# Predictions of a model fitted to DFT for real and hypothetical materials (not first-principles results)

Compound & Space group & Case & Functional & Defect formation energy [eV] \\
\hline
Ti$_2$LuNaTe$_6$ & Pmn2$_1$, No. 31 & neutral tellurium vacancy, in the tellurium-rich limit & ML-r²SCAN & 1.8 \\
Ti$_8$CaCu$_7$O$_{24}$ & I4mm, No. 107 & neutral calcium vacancy, in the calcium-rich limit & ML-r²SCAN & 8.5 \\
V$_3$Y$_2$ & I-43d, No. 220 & neutral vanadium vacancy, in the vanadium-rich limit & ML-r²SCAN & 1.3 \\
SiBiSeS & I-42m & neutral S vacancy, S-rich & ML-r²SCAN & 1.9 \\
Ti$_2$CoSb$_4$ & Cm, No. 8 & neutral titanium vacancy, in the titanium-rich limit & ML-r²SCAN & 2.0 \\
Ag$_2$Co$_2$In$_6$As$_5$S$_4$ & P-4m2, No. 115 & neutral sulfur vacancy, in the sulfur-rich limit & ML-r2SCAN+rVV10 & 2.6 \\
Rb$_3$Mg$_3$H$_{18}$Ir$_4$ & Cmcm, No. 63 & neutral rubidium vacancy, in the rubidium-rich limit & ML-r²SCAN & 1.5 \\
TcMgO$_3$ & Imma, No. 74 & neutral oxygen vacancy, in the oxygen-rich limit & ML-r²SCAN & 4.6 \\
ScLaBa$_3$S$_6$ & R-3c, No. 167 & neutral sulfur vacancy, in the sulfur-rich limit & ML-r2SCAN+rVV10 & 4.9 \\
Pd$_4$Tl$_4$O$_{13}$ & Pmma, No. 51 & neutral oxygen vacancy, in the oxygen-rich limit & ML-r²SCAN & 0.7 \\
SnHfSrS$_5$ & P2$_1$/c, No. 14 & neutral sulfur vacancy, in the sulfur-rich limit & ML-r²SCAN & 1.2 \\
CoAgS$_2$ & Ia-3d, No. 230 & neutral silver vacancy, in the silver-rich limit & ML-r²SCAN & 0.6 \\